Estimates, from a fitted model

Columns: ML-estimated bulk modulus K [GPa]; ML-estimated thermal expansion coefficient [×10⁻⁶ K⁻¹]; ML-estimated formation enthalpy [eV/atom]; ML-estimated volume per atom [Å³ per atom]; ML-estimated coefficient of thermal conductivity [W m⁻¹ K⁻¹]
Fe1.48Ni7.52S8: 109 14 -0.50 14.36 6.6
La0.56Ca0.44MnO3: 156 11 -2.8 11.29 9.1
Ba0.92Ni4Sb10.94Sn1.06 (Im-3, No. 204): 79 13 -0.30 23.5 10.6
In1.94Al0.06S3: 57 12 -0.77 23.1 1.69
KCr(SiO3)2: 105 10 -2.8 11.90 4.14
La2Sn2Te7 (Fd-3m): 42.4 15 -0.9 32.7 0.60
YbMo5: 195 7.2 0.03 17.21 32.7
TbGaO3: 188 9 -3.1 11.34 5.7
Cr2Si0.935O5FH0.408: 135 7.7 -2.6 10.17 3.87
Ga6Fe2Si6Pb3O27: 92 4.1 -2.4 13.46 2.21
Lu2BrN3O: 69 14 -1.8 16.41 2.97
BaDy2Al2O7: 162 9 -3.7 12.15 2.95
Zr2CrB2: 189 7.6 -0.68 13.00 21.9
AuI0.95Br0.05: 18.5 25 0.00 32.2 0.59
Be2SiO2.2S1.8: 117 6.5 -2.2 12.83 10.5
NbPdPt (Pnma): 230 9 -0.52 15.45 40.5